Within ML-r2SCAN, Th$_8$Zr$_6$Co$_2$W$_6$C$_{15}$ (space group R3m) is found to have a K of 185 GPa.
Within ML-r2SCAN, GaPt$_2$SeSi (space group P4/nmm) is found to have a K of 111 GPa.
Zn$_2$AlSbO$_6$ (space group P2$_1$/c) was studied in ML-r2SCAN, where its K equals 212 GPa.
Y2AlRuAg2 (space group P-4m2) was studied in ML-r2SCAN, where its K equals 86 GPa.
K$_9$Hg$_5$TlTe$_5$ (space group P2$_1$/c) was studied in ML-r2SCAN+rVV10, where its K equals 16 GPa.
tetragonal Am1 K4 O6 Th1 (space group #119) was studied in ML-r2SCAN, where its K equals 63 GPa.
C$_{10}$H$_{14}$B$_2$Cl$_4$MnN$_2$S$_4$ (space group P$\bar{1}$) was studied in ML-r2SCAN+rVV10, where its K equals 15 GPa.
Within ML-r2SCAN, CuCoIrSe$_4$ (space group Imma) is found to have a K of 102 GPa.
TiHfGe (space group P$\bar{6}$2m) was studied in ML-r2SCAN, where its K equals 142 GPa.
Within ML-r2SCAN+rVV10, C$_{15}$Li$_{13}$MnNO$_5$ (space group P$\bar{1}$) is found to have a K of 59 GPa.
NiTaF$_7$ (space group P2$_1$/m) was studied in ML-r2SCAN, where its K equals 33 GPa.
Within ML-r2SCAN, Am$_2$BiO$_2$ (space group I4/mmm) is found to have a K of 61 GPa.
YCuSn2 (space group P4/nmm) was studied in ML-r2SCAN, where its K equals 72 GPa.
Tl4Sb3P (space group P-43m) was studied in ML-r2SCAN+rVV10, where its K equals 39 GPa.
Within ML-r2SCAN, Y$_{15}$Zr$_2$Zn$_9$Ge$_2$ (space group I4/mcm) is found to have a K of 64 GPa.
Within ML-r2SCAN, YZn$_7$TePt$_{14}$ (space group Immm) is found to have a K of 185 GPa.